- RbZn(SO4)F [Pnma]: ML-DFT-r2SCAN hole density of states mass 9 m_e
- RbIBr4 [C2/c]: ML-r2SCAN+rVV10 shifted to the HSE06 gap refractive index at long wavelengths 2.2
- Ca2InP2H [Pnma]: ML-r2SCAN + spin-orbit coupling conduction spin splitting 0 meV
- LiTaCoGa [F-43m]: ML-DFT-r2SCAN volume 13 Å³ per atom
- AgVOF4(0 1 0) slab [P21/c], from the bulk band edges: ML-DFT-r2SCAN electron affinity 5.6 eV
- LaGa [Pnma]: ML-DFT-r2SCAN reflectance (550 nm) 56 %
- Ca2Pd3O8 [C2/m]: ML-DFT-HSE06 predicted least direct gap 2.9 eV
- NbCoAl [R-3m]: ML-DFT-r2SCAN elastic constant (C11) 313 GPa
- BrCl5 [Pnma]: ML-r2SCAN+rVV10 volume 28 Å³ per atom
- Ba4Sr2Bi6Te9O6 [P-1]: ML-r2SCAN + spin-orbit coupling conduction spin splitting 0 meV
- Rb3PuBr6 [P21/c]: ML-r2SCAN+rVV10 predicted band gap with spin-orbit coupling 1.1 eV
- C8H10F3N3S3 [P-1]: ML-r2SCAN+rVV10 shifted to the HSE06 gap birefringence at long wavelengths 0.3